Properties predicted by machine learning for known or invented materials (not first-principles results)

1. Na2LiTaS4 (space group P-42m), Li on Na's site: ML-r2SCAN+rVV10 with HSE06 band edges (remark: further charges may be stable) (+/0) thermodynamic transition level above the valence band edge 0.27 eV
2. TaC(100)/Cu2MgSiSe4(010): ML-r2SCAN+rVV10 (remark: this method failed a lab check) work of interfacial separation 0.79 J/m^2
3. double perovskite La2ZnTiO6, iodine substituting for oxygen: ML-r2SCAN with HSE06 band edges (remark: further charges may be stable) (+/0) thermodynamic transition level above the valence band edge 3.88 eV
4. Sr2InGe3 (space group P3m1): ML-DFT-r2SCAN formation enthalpy -0.55 eV per atom
5. VRe2B18Ru3Rh3 (space group Imm2, #44): ML-DFT-r2SCAN B0 307 GPa
6. Sr6Zn(SH)S6Cl (space group Pm, #6): ML-r2SCAN+rVV10 modulus of elasticity in shear 25.0 GPa
7. glassy (GeO2)0.798(Ga2O3)0.124(SnO2)0.079: ML-r2SCAN+rVV10 (remark: a learned potential made the glass) energy of formation -1.74 eV per atom
8. glassy Ge14As6Te80 (at.%): ML-r2SCAN+D3 (remark: a learned potential made the glass) ΔEf 0.10 eV per atom
9. Ti3MnZn2N (space group Fd-3m): ML-DFT-r2SCAN modulus of elasticity in shear 97 GPa
10. CdSi2B2O8 (space group P63mc), (11-21) surface, from the bulk band edges: ML-DFT-HSE06 ionisation energy 9.19 eV
11. Rh6Co23 (space group Fm-3m, #225), (111) surface: ML-DFT-r2SCAN γ_surf 2.37 J/m^2
12. Sr2MgWO6 (space group Fm-3m, #225), rhodium substituting for magnesium, in the growth that favours it most: ML-r2SCAN with HSE06 band edges (remark: further charges may be stable) formation energy (EF = Eg/2) -0.44 eV
13. Zn0.625Cd0.375S0.8125Se0.1875/AlxGa1−xAs (x = 0.9375) heterostructure on GaAs(110): ML-HSE06 with spin–orbit coupling (remark: this method failed a lab check) conduction-band offset (Al0.9375Ga0.0625As minus Zn0.625Cd0.375S0.8125Se0.1875) 0.51 eV
14. Ga4TiO8 (space group C2/m, #12), (001) surface: ML-DFT-r2SCAN γ_surf 1.07 J/m^2
15. PbSc2S4 (space group Fd-3m, #227), neutral sulfur-site vacancy, S-rich: ML-r2SCANh E_form 3.51 eV
16. LiBr(100)/CuBSe2(110) junction: ML-r2SCAN+rVV10 with HSE06 band edges valence-band offset (LiBr minus CuBSe2) -1.94 eV
17. amorphous S56Ti28P16 oxide: ML-r2SCAN+rVV10 (remark: a learned potential made the glass) volumetric mass density 3.10 g/cm³
18. CaZn2O4 (space group C2/c, #15): ML-r2SCAN+U B0 112 GPa
19. InBi(001)/YNbO4(010): ML-r2SCAN+rVV10 (remark: this method failed a lab check) work of interfacial separation 0.31 J/m^2
20. BaTb6Al2SbBr7 (space group Pm-3m, #221): ML-r2SCAN+rVV10 formation enthalpy -1.55 eV per atom
21. ordered Zn0.5Mg0.5SiN2 (space group I-4, #82), zinc-site vacancy, in the growth that favours it most: ML-r2SCAN with HSE06 band edges (remark: further charges may be stable) formation energy (EF = Eg/2) 4.11 eV
22. Rb4PtPb2O7 (space group P-1, #2): ML-DFT-r2SCAN hole effective mass mp* 7.5 m₀
23. ZrSiTe/single-layer PbI2 junction: ML-r2SCAN+rVV10 with HSE06 band edges (remark: this method failed a lab check) n-type Schottky barrier height 0.71 eV
24. amorphous Si64Al30Mg6 oxide: an ML model of a learned potential volumetric mass density 2.37 g/cm³
25. Ti3SiN2 (space group I-4m2), (001) surface: ML-DFT-r2SCAN energy of hydrogen adsorption with the regularized-restored SCAN (r²SCAN) functional -0.10 eV
26. glassy (Al2O3)0.481(ZnO)0.519: ML-DFT-r2SCAN (remark: a learned potential made the glass) static dielectric constant ε0 9.6
27. BaMn4Cd3Si4O20 (space group P-1, #2), at 300 K: ML-DFT-r2SCAN monoisotopic lattice thermal conductivity 3.6 W/m-K
28. two-layer GeAsS: ML-r2SCAN+rVV10 (remark: this method failed a lab check) interlayer separation energy 0.263 J/m^2
29. amorphous Si32B32Ni23Sc13 oxide: ML-r2SCAN with HSE06's shift (remark: a learned potential made the glass; this method failed a lab check) estimated Tauc bandgap Eg 5.48 eV
30. InTa3S6 (space group Amm2, #38): ML-DFT-r2SCAN estimated energy band gap 0.00 eV
31. Pm-3m TbMg(110) on P-3m1 HfS2(0001): ML-r2SCAN+rVV10 with HSE06 band edges (remark: this method failed a lab check; 4f levels left out) n-type Schottky barrier height 0.21 eV
32. ordered Ba0.5Sr0.5Bi2 (space group Pm, #6), (001) surface: ML-DFT-r2SCAN adsorption energy of CO calculated with the r²SCAN functional -0.47 eV